Machine-learning estimates, not calculations

formula, space group, case, functional, remark, result
ceria (CeO2), Fm-3m, interstitial K atom and Ta on the Ce sublattice on neighbouring sites, surrogate HSE06, shallow levels aren't counted, +2/+1 level below the conduction band minimum 0.44 eV
m-ZrO2, -, substitutional S on the O site as a nearest neighbour of a single Sr atom replacing Zr, ML-estimated HSE06, shallow levels aren't counted, depth of the +2/0 level below the CBM 3.32 eV
monoclinic HfO2, -, nearest-neighbour configuration of one C atom in an interstitial position and the Ni_i defect, ML-estimated HSE06, shallow levels aren't counted, charge transition level (+1/0) below the conduction band minimum 2.67 eV
wurtzite BeO, -, 1NN complex of Cl substituting for O with In on the Be sublattice, ML-HSE06, shallow levels aren't counted, E_C − ε(-2/-3) 0.04 eV
hexagonal GaN, -, nearest-neighbour configuration of substitutional Ga on the N site and a single Ca atom replacing Ga, ML-predicted HSE06, shallow levels aren't counted, E_C − ε(+1/0) 1.17 eV
bixbyite Sc2O3, -, C on Sc's site next to Ga on Sc's site, estimated HSE06, shallow levels aren't counted, +3/+2 thermodynamic level below the CBM 5.57 eV
bulk 2H-WS2, -, Ga_W-In_W complex, ML-estimated HSE06, shallow levels aren't counted, -1/-2 transition level relative to the CBM (downward) 0.95 eV
"crystalline InGaZnO4, with Ga and Zn ordered in rows", -, complex of beryllium substituting for gallium and a germanium atom occupying an indium site, ML-predicted HSE06, shallow levels aren't counted, charge transition level (+1/0) below the conduction band minimum 2.47 eV
2H-MoS2, P63/mmc, W atom occupying a Mo site next to Zn at a Mo site, ML-estimated HSE06, shallow levels aren't counted, charge transition level (0/-1) below the conduction band minimum 1.19 eV
silicon, -, "nearest-neighbor pair of a Li_i interstitial and an extra, interstitial iron atom", ML-estimated HSE06, shallow levels aren't counted, transition level below conduction band (+2/+1) 0.83 eV
alpha-Al2O3, R-3c, C at an interstitial site and the Li_i defect side by side, surrogate HSE06, shallow levels aren't counted, charge transition level (0/-1) below the conduction band minimum 3.19 eV
diamond-cubic Ge, -, substitutional Bi on the Ge sublattice paired with Cl replacing a Ge atom, ML-estimated HSE06, shallow levels aren't counted, +2/+1 thermodynamic level below the CBM 0.41 eV
bixbyite In2O3, Ia-3, nearest-neighbour configuration of W at a site normally held by In and the W-on-In substitution, surrogate HSE06, shallow levels aren't counted, E_C − ε(+6/+5) 0.76 eV
bulk 2H-WSe2, -, Ta_W substitution beside a C_Se substitution, ML-estimated HSE06, shallow levels aren't counted, depth of the -1/-2 level below the CBM 0.36 eV
B4 ZnO, -, Cu on the Zn sublattice immediately neighbouring a single La atom replacing Zn, ML-estimated HSE06, shallow levels aren't counted, charge transition level (+1/0) below the conduction band minimum 0.3 eV
zinc-blende SiC, -, Mn atom at an interstitial site paired with a Mn atom at an interstitial site, surrogate HSE06, shallow levels aren't counted, ε(+2/+1) measured down from the conduction band edge 0.82 eV